an ML model of the study of a defect (r2SCAN, against HSE06's band edges, with one trapped carrier's self-interaction removed) gives Zn-site Al in ZnLaRbTe₃ in Cmcm (remark: further charges may be stable) an E_f(defect) at EF = (EV + EC)/2 for the most favorable chemical potentials of 0.1 eV.
ML-r2SCAN with HSE06 band edges predicts that antisite W on the Bi sublattice in WBi₆O₁₂ in R-3 (in the growth that favours it most) (remark: further charges may be stable) has a midgap formation energy of 0.9 eV.